crystal; functional; remark; ideal work of separation (W_sep) [J m-2]
Fe(110)/BaO(001) interface; ML-r2SCAN+rVV10; this method failed a lab check; 1.1
Os(0001) on LaB6(111) (calcium hexaboride structure); ML-r2SCAN+rVV10; this method failed a lab check; 3.0
Rh(111)/Al-terminated AlB2(0001) interface; ML-r2SCAN+rVV10; this method failed a lab check; 4.7
Zn(0001)/polar orthorhombic hafnia-structured HfO2(210) interface; ML-r2SCAN+rVV10; this method failed a lab check; 0.8
Au(001)/WO3(010) interface; ML-r2SCAN+rVV10; this method failed a lab check; 0.5
Ga(010)/corundum-structured Al2O3(11−20) interface; ML-r2SCAN+rVV10; this method failed a lab check; 0.9
Ir(111)/YPO4(100) interface; ML-r2SCAN+rVV10; this method failed a lab check; 0.8
Rh(001) on MoB(110) (α-MoB structure); ML-r2SCAN+rVV10; this method failed a lab check; 4.8
TiN(001)/Mo-terminated Mo3Si(001) interface; ML-r2SCAN+rVV10; this method failed a lab check; 2.3
Y(0001)/4H-structured SiC(11−20) interface; ML-r2SCAN+rVV10; this method failed a lab check; 3.4
Ag(111) on NaTaO3(001) (orthorhombic perovskite structure); ML-r2SCAN+rVV10; this method failed a lab check; 0.6
Pd(001)/SnO(001) interface; ML-r2SCAN+rVV10; this method failed a lab check; 2.4
AgMg(110) on Ca-ended CaZrO3(010) (orthorhombic perovskite structure); ML-r2SCAN+rVV10; this method failed a lab check; 0.9
Cu3Au(111) on HfO2(−111) (baddeleyite structure); ML-r2SCAN+rVV10; this method failed a lab check; 0.9
Ca(111)/SrO-terminated SrTiO3(001) interface; ML-r2SCAN+rVV10; this method failed a lab check; 1.2
Au(111)/Sr-terminated SrHfO3(101) interface; ML-r2SCAN+rVV10; this method failed a lab check; 0.8
Au(001) on B-ended AlB2(0001) (aluminium diboride structure); ML-r2SCAN+rVV10; this method failed a lab check; 2.5
Cu3Au(111)/LaScO3(001) interface; ML-r2SCAN+rVV10; this method failed a lab check; 1.1
Au(001)/SrF2(111) interface; ML-r2SCAN+rVV10; this method failed a lab check; 0.4
CuPd(110) on Mo-ended Mo2B(001) (CuAl2 structure); ML-r2SCAN+rVV10; this method failed a lab check; 4.5
Ir(001)/CoSi(001) interface; ML-r2SCAN+rVV10; this method failed a lab check; 4.9
Cd(0001)/Sr-terminated SrHfO3(101) interface; ML-r2SCAN+rVV10; this method failed a lab check; 0.7
Ir(001)/WSi2(001) interface; ML-r2SCAN+rVV10; this method failed a lab check; 5.5
TiN(001)/ScB2(10−11) interface; ML-r2SCAN+rVV10; this method failed a lab check; 1.8
Sr(111) on Al-ended AlB2(10−14) (aluminium diboride structure); ML-r2SCAN+rVV10; this method failed a lab check; 1.8
Ni(111) on VSi2(0001) (C40 structure); ML-r2SCAN+rVV10; this method failed a lab check; 4.6
Pd(111)/N-terminated Ta2N(11−21) interface; ML-r2SCAN+rVV10; this method failed a lab check; 3.0
Cu(001)/YF3(010) interface; ML-r2SCAN+rVV10; this method failed a lab check; 0.4
Sr(001)/YF3(001) interface; ML-r2SCAN+rVV10; this method failed a lab check; 0.8
Sb(0001)/Ti-terminated Ti2SC(0001) interface; ML-r2SCAN+rVV10; this method failed a lab check; 2.2
Li(110)/MgSiN2(100) interface; ML-r2SCAN+rVV10; this method failed a lab check; 1.9
La(001) on Ta2Si(112) (CuAl2 structure); ML-r2SCAN+rVV10; this method failed a lab check; 2.8